ML-DFT-r2SCAN gives a (0 0 1)-oriented surface of NNbTi₂V₂ (space group Immm) an electron work function of 3.4 eV.
ML-r²SCAN+rVV10 predicts that the (001) surface of YAu3 (space group Amm2) has an electron work function of 4.5 eV.
ML-r²SCAN with HSE06 band edges predicts that the O self-interstitial in Ba₄O₁₀Zr₃ (space group Fmm2) (in the growth that favours it most) (remark: further charges may be stable) has an E_form (E_F at midgap) of 1.0 eV.
ML-r²SCAN+rVV10 predicts that a (1 0 0)-oriented surface of AcPSe₃ (space group P2₁/c) has a surface formation energy of 0.4 J/m².
ML-DFT-r2SCAN predicts that Y in Ni at 450 K has a segregation free energy at grain boundaries (ΔF_seg) of -1.7 eV.
ML-DFT-r2SCAN predicts that the dilute limit of Si doping in La (space group P6₃/mmc) has an E_sol relative to the pure solute element of -1.0 eV.
ML-DFT-r2SCAN gives NaPtAsSeS (space group P21) an effective mass of electrons of 0.5 m_e.
ML-r²SCAN+rVV10 predicts that a neutral Se vacancy in MgV2Se3 (space group P-6m2) (Se-rich) has an E_f of 4.3 eV.